Within ML-r²SCAN, LiMg₂GaSb₄ (Pc) is found to have a shear modulus of 21 GPa.
Within ML-HSE06 + SOC, the interface of In₀.₃₁₂₅Ga₀.₆₈₇₅As₀.₃₇₅P₀.₆₂₅ with Ge₀.₀₉₃₇₅Si₀.₉₀₆₂₅, strained to GaAs₀.₈₁₂₅Sb₀.₁₈₇₅ (110) (remark: this method failed a lab check) is found to have a VBO (In₀.₃₁₂₅Ga₀.₆₈₇₅As₀.₃₇₅P₀.₆₂₅ − Si₀.₉₀₆₂₅Ge₀.₀₉₃₇₅) of -0.2 eV.
β′-TaRu(111)/monoclinic Ta₂O₅(100) was studied in ML-r2SCAN+rVV10 with HSE06 band edges (remark: this method failed a lab check), where its φBn equals 0.5 eV.
a-Si₅₀As₃₉Se₁₁ was studied in ML-r2SCAN+D3 (remark: a learned potential made the glass), where its formation energy equals -0.2 eV per atom.
An Al(Si) center in orthorhombic inverse perovskite Sr₃SiO (in the growth that favours it most) was studied in ML-r2SCAN+rVV10 with HSE06 band edges (remark: further charges may be stable), where its E_form (EF at midgap) equals 0.6 eV.
CsC₄O₃N₂H₄I (P1̄) was studied in ML-HSE, where its ε_inf equals 2.7.
The (01-12) surface of RbCuO2 (R-3m) was studied in ML-RPBE, where its OH adsorption energy (RPBE) equals 1.6 eV.
Within ML-r2SCAN+rVV10, tetragonal PbTiO₃(100) covered by cubic PbS(100) (remark: this method failed a lab check) is found to have an interfacial work of separation of 1.0 J/m2.
the AgBiP₂Se₆ bilayer was studied in ML-r2SCAN+rVV10 (remark: this method failed a lab check), where its work of adhesion equals 0.26 J/m2.
Within ML-r2SCAN+rVV10, La₂MgSiO₆ (R3̄) is found to have a r2SCAN-BTE orientationally averaged lattice thermal conductivity at 300 K in the isotopically pure limit of 5 W/(m K).
Mg8Zn7Si16HgP32 (P21/c) was studied in ML-r²SCAN, where its formation energy equals -0.4 eV per atom.
cubic Nb₃Ge(100)/cubic In₂O₃(100) was studied in ML-r2SCAN+rVV10 with HSE06 band edges (remark: this method failed a lab check), where its φBn equals -0.6 eV.